Surrogate-model predictions

At the ML-r2SCAN+rVV10 level, GdFeO3-type SRO (100) grown on hexagonal hafnium diboride (0001) shows an ideal work of separation of 4.2 J/m^2.
At the ML-r2SCAN+rVV10 level, trigonal dititanium oxide (0001) grown on monoclinic CuAl (001) shows an ideal work of separation of 3.7 J/m^2.